Cs$_{3}$TlNd$_{4}$Te$_{8}$ (space group R$\bar{3}$m); ML-HSE06 (remark: 4f levels left out); estimated electronic band gap: 1.6 eV
In$_{8}$As$_{24}$Te$_{24}$Se$_{44}$ glass (at.%); ML-r2SCAN+rVV10 (remark: a learned potential made the glass); formation energy: -0.1 eV atom⁻¹
hexagonal NbSi$_{2}$ (0001) deposited on hexagonal In$_{2}$Se$_{3}$ (10$\bar{1}$0); ML-r2SCAN+rVV10 with HSE06 band edges (remark: this method failed a lab check); E$_{c}$ − E$_{F}$ at the interface: 0.5 eV
SiO$_{2}$–SrO glass (83 mol% SiO$_{2}$, 17 mol% SrO); ML-r2SCAN (remark: a learned potential made the glass); formation energy: -3.0 eV atom⁻¹
Ca3SiO5 (space group P4/ncc), Mg on Ca's site; an ML model of the study of a defect (r2SCAN, against HSE06's band edges) (remark: further charges may be stable); formation energy of the defect with the Fermi level at mid-gap, under growth conditions that favour it: 0.7 eV
Pd (100)/single-layer Bi$_{2}$Te$_{3}$ junction; ML-r2SCAN+rVV10; energy per unit area to separate the interface into unrelaxed slabs: 2.4 J m⁻²
Ca$_{2}$BiVO$_{6}$ (space group Cmc2$_{1}$), lead atom occupying a bismuth lattice site (Pb$_{\mathrm{Bi}}$); ML-DD-RSH-CAM (remark: further charges may be stable); E(+1/0) - E$_{VBM}$: 1.5 eV
Cr (110) in contact with Ta$_{3}$N$_{5}$ (110); ML-r2SCAN+rVV10 with HSE06 band edges; E$_{c}$ − E$_{F}$ at the interface: 0.2 eV
Ba$_{5}$ZnSiAs$_{5}$ (space group P2$_{1}$/c); ML-r2SCAN; direction-averaged coefficient of linear thermal expansion (CLTE) at 300 K: 15 ×10⁻⁶ K⁻¹
Sr2YSbO6 (space group C2/m); ML-r2SCAN; conduction-band effective mass: 0.5 m₀
Cs$_{4}$B$_{9}$Se$_{9}$(100) surface (space group P$\bar{1}$), from the bulk band edges; ML-r2SCAN; valence band maximum below the vacuum level: 4.6 eV
CuRbSeCl (space group Pbam); ML-r2SCAN (remark: without LO-TO splitting); ω$_{max}$(Γ): 287 cm⁻¹
Sn6O (space group P-31m); ML-r2SCAN; bulk resistivity at room temperature: 52 μΩ-cm
MgAlSn (space group I4/mmm); ML-r2SCAN; ΔH$_{f}$: 0.0 eV atom⁻¹
MoSbS(120) surface (space group Pca2$_{1}$); an ML model of the study of adsorption in HSE06+D4 (starting from r2SCAN+rVV10's structures); ΔE$_{ads}$(CO) at the HSE06-D4 level: -1.8 eV
NaCaSb(210) surface (space group Pnma); ML-r2SCAN+rVV10; valence band maximum below the vacuum level: 4.2 eV